Estimated by a model fitted to DFT

m-zirconium(IV) oxide, substitutional Ba impurity at the Zr site complexed with a vanadium interstitial defect; ML-predicted HSE06; binding energy Eb for EF at the CBM (positive if bound) 0.04 eV
zinc-blende ZnTe, 1NN complex of the Sc_Zn substitutional defect with a vacancy on the Te sublattice; ML-estimated HSE06; association energy for Sc_Zn(-1) + v_Te(0) → Sc_Zn–v_Te(-1) 0.75 eV
fluorite CeO2, Cu substituting for Ce paired with a F atom occupying an O site; ML-HSE06; defect-pair binding energy for Cu_Ce(-3) + F_O(+1) → Cu_Ce–F_O(-2) 0.87 eV
zinc-blende GaSb (space group F-43m), S on Sb's site next to a vacancy of Sb; ML-predicted HSE06; pair binding energy at total charge +2 0.11 eV
zinc-blende SiGe, Hf on Ge's site next to interstitial H, an ordered alloy; estimated HSE06; neutral-state association energy 0.39 eV
wurtzite AlN (space group P63mc), substitutional Lu on the Al site next to the Fe-on-Al substitution; surrogate HSE06; binding energy (positive if they attract) (Fe_Al(+1) + Lu_Al(0) → Fe_Al–Lu_Al(+1)) 0.19 eV
rock-salt MgO, Sr occupying one Mg site in the first coordination shell of one Co atom in an interstitial position; ML-HSE06; defect-pair binding energy for Sr_Mg(0) + Co_i(-1) → Sr_Mg–Co_i(-1) 0.4 eV
HfO2 (space group Pca21), complex of substitutional Nb on the Hf site and As occupying one O site at nearest-neighbour separation; ML-predicted HSE06; pair binding energy (As_O(+3) + Nb_Hf(+1) → As_O–Nb_Hf(+4)) 0.15 eV
germanium, K at a site normally held by Ge and a single F interstitial on neighbouring sites; ML-predicted HSE06; fixed-charge binding energy for K_Ge(0) + F_i(-1) → K_Ge–F_i(-1) 1.17 eV
hexagonal GaN, complex of a S_N substitution and interstitial Li; ML-HSE06; complex binding energy for total charge +2 -0.42 eV
HfSiO4 (space group I41/amd), Mo_Si substitutional defect in the first coordination shell of the As_O substitutional defect; ML-HSE06; defect-pair binding energy for As_O(-1) + Mo_Si(0) → As_O–Mo_Si(-1) 0.98 eV
c-In2O3, first-neighbour pair formed by a vacancy on the In sublattice and a single Ca atom replacing In; surrogate HSE06; energy gain upon Ca_In(-1) + v_In(-3) → Ca_In–v_In(-4) -0.97 eV
β-Ga2O3, single H interstitial paired with a single Mo atom replacing Ga at nearest-neighbour distance; ML-HSE06; binding energy (positive if they attract) (Fermi level at the host's own trapped hole's level) -0.99 eV
diamond cubic Si (space group Fd-3m), first-neighbour pair formed by Al occupying one Si site and an interstitial N atom; ML-estimated HSE06; fixed-charge binding energy for Al_Si(-1) + N_i(+1) → Al_Si–N_i(0) 1.15 eV
diamond (C), complex of substitutional Al on the C sublattice and an extra, interstitial O atom; ML-predicted HSE06; binding energy evaluated at the conduction band's bottom 0.01 eV
3C-SiC (space group F-43m), single Al atom replacing C paired with Ge on the Si sublattice at nearest-neighbour distance; surrogate HSE06; fixed-charge binding energy (q = +2) 0.23 eV